Crystal  Space group  Theory  Electron DOS effective mass [m_e]
orthorhombic Ba₄AsBr₅  Immm, No. 71  ML-r2SCAN+rVV10  0.88
SrMnNb2O8  C2/m  ML-r2SCAN+U  7.5
SrEu(CN2)Cl2  Cm  ML-r2SCAN  0.59
CaMgP8  P-1  ML-r2SCAN+rVV10  0.83
tetragonal Ba₃PbBr₄F₄  P4mm, No. 99  ML-r2SCAN+rVV10  0.97
orthorhombic Ca₂YGaS₅  Cmc2₁, No. 36  ML-r2SCAN  0.51
Cs3AgCd2Sn2  Pm  ML-r2SCAN  0.89
orthorhombic PbCuO₂Cl  Cmcm, No. 63  ML-r2SCAN+U  4.9
triclinic TlCuS₂Cl  P-1, No. 2  ML-r2SCAN+rVV10  2.7
rhombohedral Sr₂Al₁₂VZnO₂₅  R3m, No. 160  ML-r2SCAN+U  8.7
orthorhombic KPSeS₂  Immm, No. 71  ML-r2SCAN+rVV10  1.35
monoclinic SnCl₂·2H₂O  P2₁/c, No. 14  ML-r2SCAN+rVV10  1.61